Machine-learning estimates, not calculations

alpha-Al2O3, La on Al's site next to Sb on Al's site by estimated HSE06 → complex binding energy, La_Al(0) + Sb_Al(0) → La_Al–Sb_Al(0) 0.33 eV
wurtzite GaN, interstitial Cl atom paired with the In_Ga substitutional defect at nearest-neighbour distance by ML-HSE06 → pair binding energy (In_Ga(0) + Cl_i(0) → In_Ga–Cl_i(0)) 0.13 eV
diamond cubic Si [Fd-3m], Na_i interstitial beside zinc at a silicon site by ML-predicted HSE06 → binding energy associated with Zn_Si(-1) + Na_i(+1) → Zn_Si–Na_i(0) 0.75 eV
rock-salt MgO, one Be atom in place of a host Mg atom next to interstitial K by estimated HSE06 → complex binding energy, Be_Mg(0) + K_i(+1) → Be_Mg–K_i(+1) 0.51 eV
bixbyite Y2O3, Be substituting for Y and a single Be atom replacing Y on neighbouring sites by ML-estimated HSE06 → binding energy at E_F = the conduction band's bottom -0.17 eV
α-quartz SiO2, N interstitial in the first coordination shell of Re substituting for Si by ML-estimated HSE06 → binding energy (positive if they attract) (Re_Si(-1) + N_i(-1) → Re_Si–N_i(-2)) 0.08 eV
monoclinic HfO2, complex of interstitial Cu and an interstitial Mn atom at nearest-neighbour separation by ML-predicted HSE06 → pair binding energy at total charge +1 0.47 eV
2H-WSe2, first-neighbour pair formed by Al at a site normally held by W and the Nb_W substitutional defect by ML-predicted HSE06 → fixed-charge binding energy for Al_W(-2) + Nb_W(-1) → Al_W–Nb_W(-3) -0.91 eV